Values estimated by a neural network

NiPdGaAl [P4mm] by ML-r²SCAN → plasma frequency 7.1 eV
hexagonal Ca$_{5}$P$_{3}$O$_{12}$F (10$\bar{1}$1) deposited on rhombohedral Al$_{2}$O$_{3}$ (01$\bar{1}$2), lattice match 2 by ML-r2SCAN+rVV10 with HSE06 band edges → valence offset (film less substrate) -0.5 eV
RhS5 [P21/m], (012) surface by ML-r2SCAN+D4 → work function 5.4 eV
CoIn$_{2}$Te$_{4}$ [I$\bar{4}$2m] by ML-r2SCAN+rVV10 → bulk modulus 30 GPa
AgInTeS [P2], Mg on In's site by ML-r2SCAN+rVV10 with HSE06 band edges (remark: further charges may be stable) → transition level above valence band (0/-1) 0.0 eV
Pt2Pd [P6/mmm], (11-20) surface by ML-GGA-PBEsol → work function 5.5 eV
SrGaSnH [Pmn2$_{1}$], native gallium interstitial (Ga$_\text{i}$) by ML-r2SCAN with HSE06 band edges (remark: further charges may be stable) → transition level above valence band (+1/0) 0.8 eV
Al$_{2}$Te$_{5}$ [Cc] by ML-r2SCAN and r2SCAN+rVV10 → static permittivity 24
Ca$_{12}$Te$_{4}$P$_{3}$S$_{2}$Br$_{3}$ [P2$_{1}$2$_{1}$2$_{1}$] by ML-HSE → predicted band gap 2.4 eV
GaInN2 [P-4m2], neutral N vacancy, N-rich by ML-r²SCAN → defect formation energy 1.1 eV
Mg2CuSbRh6 [I4/mmm] by ML-r²SCAN → predicted band gap 0.0 eV
Sc2SiO4 [R-3] by ML-r2SCAN+U and HSE06 → electronic permittivity 4.8
orthorhombic AlGaN$_{2}$ (110) [wurtzite (10-10)] deposited on hexagonal Al$_{5}$C$_{3}$N (0001) by ML-r2SCAN+rVV10 with HSE06 band edges → valence offset (film less substrate) -1.2 eV
AlSi$_{3}$ electrode on a-HfSiO$_{4}$ by ML-r²SCAN (remark: a learned potential made the glass) → unrelaxed work of separation 1.5 J/m²
YbPdH$_{3}$ [Pm$\bar{3}$m] by ML-PBEsol + spin-orbit coupling → phonon-limited resistivity at 300 K 8 μΩ cm
Ni3NdGe2(0001) slab [P63/mmc] by ML-r²SCAN → adsorption energy of H by r2SCAN -0.9 eV
Sm on ZnO (0001) by ML-r2SCAN with HSE06 band edges (remark: this method failed a lab check; 4f levels left out) → electron barrier 0.0 eV
Ti$_{4}$SiC$_{3}$ [P6$_{3}$/mmc], neutral vacant silicon site (VSi), Si-rich by ML-r²SCAN → defect formation energy 1.6 eV
(Li,Sr)O$_{x}$-inserted amorphous SiO$_{2}$/HfO$_{2}$ (inserted cations: 50% Li, 50% Sr) by ML-r²SCAN (remark: a learned potential made the glass; this method failed a lab check; the HfO2 is largely crystalline) → threshold shift -1.05 V
La$_{4}$In$_{3}$Ga [P4/mmm] by ML-r²SCAN → predicted band gap 0.0 eV
CsTlB$_{6}$P$_{2}$S$_{15}$ [Cc], indium atom occupying a phosphorus lattice site (InP) by ML-HSE (remark: further charges may be stable) → transition level above valence band (0/-1) 1.1 eV
Sb impurity in Rh at T = 800 K by ML-r²SCAN → free energy of segregation to grain boundaries -0.6 eV
Al$_{2}$(CN$_{2}$)$_{3}$ [R$\bar{3}$c], oxygen atom occupying a nitrogen lattice site (ON) by ML-DD-RSH-CAM (remark: further charges may be stable) → transition level above valence band (0/-1) 4.0 eV
a-Si$_{0.74}$Y$_{0.26}$O$_{x}$N$_{y}$ (N/(N+O) = 0.32) by ML-r²SCAN (remark: a learned potential made the glass) → predicted gap with tail states 3.6 eV
PtGeO4 [C2/m], Ge vacancy, in the growth that favours it most by ML-r2SCAN+rVV10 with HSE06 band edges (remark: further charges may be stable) → formation energy with Fermi level in mid gap 5.0 eV
a-S$_{54}$Sb$_{19}$Si$_{27}$ by an ML model of a learned potential → density 2.5 g/cm³
YNi6As4 [P-6m2] by ML-PBEsol + spin-orbit coupling → phonon-limited resistivity at 300 K 49 μΩ cm
orthorhombic MgB$_{7}$ (011) covered by hexagonal CaP (10$\bar{1}$0), lattice match 2 by ML-r2SCAN+rVV10 (remark: this method failed a lab check) → work of separation 2.3 J/m²
K4Ru2OCl10 [I4/mmm] by ML-HSE → electronic permittivity 4.0
Pt (111) bonded to fluorite-structured CaF$_{2}$ (111) by ML-r2SCAN+rVV10 with HSE06 band edges → electron barrier 5.0 eV
In$_{0.25}$Ga$_{0.75}$As$_{0.6875}$Sb$_{0.3125}$/AlAsP (P content 31.25%) heterojunction on a (001) InP substrate by ML-HSE06 + spin-orbit coupling (remark: this method failed a lab check) → electron barrier from the first layer into the second 0.2 eV
Ba$_{2}$ZnTeO$_{6}$ (111) surface [P$\bar{1}$], from the bulk band edges by ML-HSE → ionization energy 5.7 eV